These calculated values have been blurred a little, so none is exact.

Result for a tetragonal ZnGa2Te4(100)/cubic LuNiSb(100) stack, approximate r2SCAN+rVV10 with HSE06 band edges level, valence-band offset (ZnGa2Te4 minus LuNiSb): -0.6 eV.
In this work, the valence-band offset (SrMg2As2 minus ZnS) for a trigonal SrMg2As2(0001)/cubic ZnS(110) stack at the approximate r2SCAN+rVV10 with HSE06 band edges level is 1.3 eV.
Note that the approximate r2SCAN+rVV10 with HSE06 band edges valence-band offset (AlP minus LaAlO3) for a cubic AlP(110)/cubic LaAlO3(110) stack is 3.59 eV.
The approximate r2SCAN+rVV10 with HSE06 band edges result for the valence-band offset (ZrSiO4 minus Bi2O2Te) of a zircon-type ZrSiO4(100)/tetragonal Bi2O2Te(101) stack is -3.1 eV.
In approximate r2SCAN+rVV10 with HSE06 band edges, the valence-band offset (Ca2ZnN2 minus ZrO2) associated with a tetragonal Ca2ZnN2(001)/t-ZrO2(001) stack is about 4.64 eV.
The approximate r2SCAN+rVV10 with HSE06 band edges result for the valence-band offset (SrCaSi minus ScN) of an orthorhombic SrCaSi(100)/cubic ScN(100) stack is 0.92 eV.
At the approximate r2SCAN+rVV10 with HSE06 band edges level, the valence-band offset (YNiSb minus BeO) for a half-Heusler YNiSb(100)/hexagonal BeO(11-20) stack is 5.2 eV.
If you need the valence-band offset (GeAsSe minus Si2N2O) for an orthorhombic GeAsSe(001)/orthorhombic Si2N2O(110) stack, approximate r2SCAN+rVV10 with HSE06 band edges gives 0.54 eV.
This section concerns a cubic Rb2SnCl6(111)/cubic PbS(111) stack, whose valence-band offset (Rb2SnCl6 minus PbS) in approximate r2SCAN+rVV10 with HSE06 band edges is -3.2 eV.
Turning to a t-HfO2(101)/rhombohedral Bi2Se3(0001) stack, the approximate r2SCAN+rVV10 with HSE06 band edges valence-band offset (HfO2 minus Bi2Se3) amounts to -1.93 eV.
In approximate r2SCAN+rVV10 with HSE06 band edges, the valence-band offset (Ag3PS4 minus Cd2GeAs4) associated with an orthorhombic Ag3PS4(010)/orthorhombic Cd2GeAs4(100) stack is about -0.44 eV.
Note that the approximate r2SCAN+rVV10 with HSE06 band edges valence-band offset (Sb2S3 minus BaB2Se6) for an orthorhombic Sb2S3(100)/orthorhombic BaB2Se6(001) stack is about 0.09 eV.
Result for a rhombohedral CuAlO2(01-12)/L-Mg2NF(001) stack, approximate r2SCAN+rVV10 with HSE06 band edges level, valence-band offset (CuAlO2 minus Mg2NF): -0.2 eV.
Method: approximate r2SCAN+rVV10 with HSE06 band edges; property: valence-band offset (Ge4As2Te7 minus ZrO2); structure: R-3m Ge4As2Te7(0001) on Fm-3m ZrO2(111); value: 3.42 eV.
In the approximate r2SCAN+rVV10 with HSE06 band edges description of an orthorhombic perovskite NaMgF3(010)/cubic Mg2Ge(111) stack, the valence-band offset (NaMgF3 minus Mg2Ge) is -7.6 eV.
The approximate r2SCAN+rVV10 with HSE06 band edges valence-band offset (K2HgO2 minus Si) for a tetragonal K2HgO2(001)/cubic Si(100) stack is about -0.14 eV.
